According to ML-r2SCAN+rVV10, the (10-10) facet of Cs2LaLuS4 in P-3m1, #164 has an ionisation energy of 4.25 eV.
At the ML-r2SCAN with HSE06 band edges level, the Ca_P defect in MnP4 in Cc, #9 (remark: further charges may be stable) shows a (+1/0) defect level above the top of the valence band of 0.40 eV.